# Neural-network predictions for possibly hypothetical materials (not simulated directly)

## platinum oxide Pt<sub>15</sub>O<sub>16</sub> (Cmmm)
ML-r2SCAN+U results
formation energy per atom: -0.6 eV per atom

## LaNi<sub>3</sub> on Si (110)
ML-r2SCAN meta-GGA results
interfacial energy: -0.9 J/m^2

## Sr6Ga2B4TeO18 (C2)
ML-HSE06 hybrid DFT results
estimated bandgap: 4.6 eV

## melt-quenched amorphous Ge<sub>12</sub>Sb<sub>4</sub>Se<sub>84</sub>
ML-r2SCAN+D3 results
remark: a learned potential made the glass
formation energy per atom: 0.0 eV per atom

## BeAs4S31 (Cmcm)
ML-HSE06 hybrid DFT results
ε<sub>∞</sub>: 4.2

## amorphous Fe60Bi22Ta18 oxide
ML-r2SCAN+rVV10 results
remark: a learned potential made the glass
elastic modulus: 78 GPa

## TaZrPb intermetallic (P4/nmm)
ML-r2SCAN meta-GGA results
G: 31 GPa

## monolayer h-BN in contact with AuIn<sub>2</sub> (111)
ML-r2SCAN+rVV10 with HSE06 band edges results
remark: this method failed a lab check
electron Schottky barrier: 2.7 eV

## Th<sub>4</sub>Mg<sub>6</sub>Zn<sub>3</sub>GeN<sub>6</sub> (P4/n)
ML-r2SCAN meta-GGA results
formation energy per atom: -1.0 eV per atom

## melt-quenched amorphous 48GeO<sub>2</sub>–48SiO<sub>2</sub>–4CaO (mol%)
ML-r2SCAN with HSE06's shift results
remark: a learned potential made the glass; this method failed a lab check
estimated Tauc optical gap: 5.4 eV

## tin yttrium gallium telluride Sn<sub>2</sub>YGaTe<sub>5</sub> (Cmc2<sub>1</sub>)
ML-GW (G₀W₀@r2SCAN) results
estimated bandgap: 1.1 eV

## monoclinic NbSb<sub>2</sub> (10-1)/cubic Cu<sub>3</sub>TaS<sub>4</sub> (110) junction
ML-r2SCAN+rVV10 results
remark: this method failed a lab check
work per unit area to separate the interface into two free surfaces: 0.6 J/m^2

## I4/mcm CuAl2(101) on Fm-3m BaO(100), fit 2
ML-r2SCAN+rVV10 results
remark: this method failed a lab check
work per unit area to separate the interface into two free surfaces: 1.1 J/m^2

## tin germanide SnGe (Pnma), Ge–Sn exchange defect, charge: 0
ML-r2SCAN meta-GGA results
energy required to interchange two atoms on nearby lattice sites: 0.2 eV

## lutetium yttrium oxide LuY<sub>3</sub>O<sub>6</sub> (C2), Rh<sub>Lu</sub> center
ML-r2SCAN with HSE06 band edges results
remark: further charges may be stable
(-/0) charge transition level above the VBM: 3.5 eV

## YMn2SiN (Cmcm), neutral Mn vacancy, Mn-rich
ML-r2SCAN meta-GGA results
E<sub>f</sub>: 1.8 eV

## Ba<sub>2</sub>H<sub>3</sub>Cl (P-3m1)
ML-r2SCAN meta-GGA results
formation energy per atom: -1.3 eV per atom

## melt-quenched amorphous 85SiO<sub>2</sub>-15ZrO<sub>2</sub> (mol%)
ML-r2SCAN+rVV10 results
remark: a learned potential made the glass
elastic modulus: 66 GPa

## ZrNiGeC (P63mc), (10-12) surface
ML-r2SCAN meta-GGA results
work function Φ: 4.0 eV

## Zn<sub>2</sub>SiCu<sub>3</sub> (R-3m), (10-11) slab
ML-DFT (PBEsol) results
work function Φ: 4.5 eV

## melt-quenched amorphous As<sub>56</sub>Sb<sub>8</sub>Sn<sub>7</sub>Te<sub>29</sub>
ML-r2SCAN with HSE06's shift results
remark: a learned potential made the glass; this method failed a lab check
estimated Tauc optical gap: 0.4 eV

## a-Fe<sub>43</sub>Nb<sub>57</sub> (mass density 2.725 g cm⁻³)
ML-r2SCAN+rVV10 results
remark: a learned potential made the glass
formation energy per atom: 0.4 eV per atom

## Sc<sub>0.7</sub>Hf<sub>0.3</sub>O<sub>1.65</sub>/monolayer MoS<sub>2</sub> gate stack
ML-r2SCAN with hybrid band edges results
remark: a learned potential made the glass; this method failed a lab check
conduction-band edge of the insulator above that of the semiconductor: 2.7 eV

## Pd<sub>3</sub>Ga intermetallic (Pmmn)
ML-r2SCAN meta-GGA results
formation energy per atom: -0.5 eV per atom

## a-SiO<sub>2</sub>/(Nd,Tm)O<sub>x</sub>/a-HfO<sub>2</sub> (Nd:Tm = 75:25 in the interlayer)
ML-r2SCAN meta-GGA results
remark: a learned potential made the glass; this method failed a lab check; the HfO2 is largely crystalline
threshold voltage shift: -0.50 V

## film of L21 Co<sub>2</sub>FeAl (110) on cubic SrS (100)
ML-r2SCAN+rVV10 with HSE06 band edges results
remark: this method failed a lab check
electron Schottky barrier: 0.8 eV

## Ba2ZnS2F2 (C2/c), at 300 K
ML-r2SCAN meta-GGA results
κ<sub>lat</sub> without phonon-isotope scattering: 2.5 W m⁻¹ K⁻¹

## thallium niobium oxide TlNb<sub>3</sub>O<sub>9</sub> (P2<sub>1</sub>/m)
ML-r2SCAN meta-GGA results
lattice contribution to the thermal conductivity at 300 K (directional average, single isotope per element, r2SCAN + BTE): 2.1 W m⁻¹ K⁻¹

## MnPtIr<sub>2</sub> intermetallic (Cmm2)
ML-r2SCAN meta-GGA results
G: 134 GPa

## CuAu<sub>6</sub>In intermetallic (Amm2)
ML-r2SCAN meta-GGA results
formation energy per atom: -0.1 eV per atom

## amorphous Sb94Ti6 oxynitride with 16% N
ML-r2SCAN meta-GGA results
remark: a learned potential made the glass
estimated E<sub>g</sub> including tail states: 2.2 eV

## amorphous Ta89Zn11 oxide
ML-r2SCAN+rVV10 results
remark: a learned potential made the glass
elastic modulus: 93 GPa